- NpMg₂Tl₃S₆ (C2/m): ML-r2SCAN effective hole mass 1.3 m_0